ML estimates for real and hypothetical materials (not first-principles results).

triclinic scandium ruthenium sulfide Sc2RuS5 (P1)
functional: ML-r2SCAN+rVV10
formation energy: -1.5 eV per atom

rhombohedral tungsten osmium nitride W2Os2N(0001) (R-3m)
functional: ML-RPBE
energy of nitrogen adsorption with the revised Perdew–Burke–Ernzerhof (RPBE) functional: -0.6 eV

tetragonal ordered Ga0.5In0.5N (I-42d), substitutional Si on the Ga site
functional: ML-HSE06
remark: further charges may be stable
(0/+) defect level above the top of the valence band: 1.5 eV

tetragonal erbium manganese silicide Er2Mn3Si5(001) (P4/mnc)
functional: an ML model of the study of adsorption in HSE06+D4 (starting from r2SCAN's structures)
S* adsorption energy ΔE_ads (hybrid DFT, HSE06+D4): -2.9 eV

tetragonal ordered Mg0.25Hg0.5Zn0.25Se (I-42m)
functional: ML-HSE06
electronic part of the relative permittivity (ε_el): 6.9

Sb3Cd on amorphous ZrO2 with 2 O/nm² between them
functional: ML-r²SCAN
remark: a learned potential made the glass
unrelaxed W_ad: 1.5 J m⁻²

monoclinic sodium chromium vanadium selenide Na2CrVSe4 (P21)
functional: ML-r2SCAN+rVV10
κ_L (avg., isotopically pure, 300 K, r2SCAN-BTE): 1.5 W/m·K

orthorhombic cobalt manganese oxide CoMnO3 (Pnma)
functional: ML-r2SCAN+U, with HSE06's ε∞
ε(0): 17

Zr2CoAl6 (C2/m), (001) surface
functional: ML-r²SCAN
work function: 4.3 eV

monoclinic La3Th9Ti8Al2Ru12(001) (P21/m)
functional: ML-r²SCAN
work function: 2.8 eV

orthorhombic Ti-Pt-Cu compound Ti5Pt6Cu(013) (Immm)
functional: an ML model of the study of adsorption in HSE06+D4 (starting from r2SCAN's structures)
CO adsorption energy (HSE06+D4): -2.1 eV

orthorhombic Rb2BaTa3ZnN7 (Cmcm)
functional: ML-HSE06
electronic part of the relative permittivity (ε_el): 5.1

Sr3Ca3SnS8 (R-3m)
functional: ML-r2SCAN+rVV10
hole mass: 1.1 mₑ

hexagonal gadolinium magnesium sulfide Gd8MgS4 (P-6m2)
functional: ML-r2SCAN+rVV10
B_0: 61 GPa

amorphous Fe38Na31Si18W13 oxide
functional: ML-r2SCAN+rVV10
remark: a learned potential made the glass
density: 4.1 g cm⁻³

La2BiTaO7 (C2221), (010) surface
functional: ML-r²SCAN
ionisation energy: 5.5 eV